| crystal | space group | system | functional | remark | valence band maximum below the vacuum level [eV] |
|---|---|---|---|---|---|
| tetragonal Se4CuAuSb2 | I-42d | (110) surface | ML-r2SCAN+rVV10 | - | 5.14 |
| orthorhombic ScPO4 | Cmcm | (010) surface | ML-r2SCAN | - | 8.33 |
| KMnTiSe3 | P-1 | (10-1) surface | ML-r2SCAN | - | 3.72 |
| Ga7TmO12 | P-1 | (110) surface | ML-r2SCAN | 4f levels left out | 7.00 |
| tetragonal GeS2 | I-42d | (110) surface | ML-r2SCAN | - | 6.37 |
| cubic Sr6ZrSe8 | Fm-3m | (100) surface | ML-r2SCAN | - | 4.88 |
| monoclinic ordered Mg0.2Zn0.8O | C2/m | (001) surface | ML-r2SCAN+U | - | 5.60 |
| orthorhombic NiGa2O4 | Imma | (001) surface | ML-r2SCAN | - | 7.96 |